Task: estimate the ML-r²SCAN, quasi-harmonic to first order result for LiSi4CdSn6 (space group P-42m).
Answer: mean linear thermal expansion coefficient at 300 K from r2SCAN 8.9 ppm/K

Task: estimate the ML model of a dielectric-dependent hybrid with spin–orbit coupling result for a La<sub>0.5</sub>Y<sub>0.5</sub>Al<sub>0.5</sub>Sc<sub>0.5</sub>O<sub>3</sub>/NaSbO<sub>3</sub> heterostructure, coherently strained to (001)-oriented SrSnO<sub>3</sub> (remark: this method failed a lab check).
Answer: conduction band offset E<sub>c</sub>(NaSbO<sub>3</sub>) − E<sub>c</sub>(La<sub>0.5</sub>Y<sub>0.5</sub>Al<sub>0.5</sub>Sc<sub>0.5</sub>O<sub>3</sub>) -4.00 eV

Task: estimate the ML-r²SCAN+rVV10 result for orthorhombic LiGa<sub>5</sub>Sb<sub>5</sub>I (space group #31).
Answer: modulus of rigidity (G) 23.7 GPa

Task: estimate the ML-r²SCAN+rVV10 result for monoclinic LaAgSn<sub>2</sub>Te<sub>4</sub> (space group #10).
Answer: m<sub>h</sub>* 0.272 m0

Q: What does an ML model of a dielectric-dependent hybrid with spin–orbit coupling give for a BaSnO<sub>3</sub>/NaSbS<sub>3</sub> heterostructure, coherently strained to (001)-oriented LaInO<sub>3</sub> (remark: this method failed a lab check)?
A: The conduction band offset E<sub>c</sub>(NaSbS<sub>3</sub>) − E<sub>c</sub>(BaSnO<sub>3</sub>) is 0.07 eV.

Task: estimate the ML-r²SCAN+rVV10 with HSE06 band edges result for ZrO2-terminated BaZrO<sub>3</sub>(001) covered by Mg(0001).
Answer: Schottky barrier Φ<sub>n</sub> 0.62 eV

Q: What does ML-r²SCAN+rVV10 give for amorphous S15Mg9Te76 (remark: a learned potential made the glass)?
A: The dens. is 5.20 g/cm^3.

Task: estimate the ML-r²SCAN with hybrid band edges result for amorphous Al<sub>0.8</sub>B<sub>0.2</sub>O<sub>1.5</sub> in contact with GaAs (remark: a learned potential made the glass; this method failed a lab check).
Answer: CBO (Al<sub>0.8</sub>B<sub>0.2</sub>O<sub>1.5</sub> relative to GaAs) 2.63 eV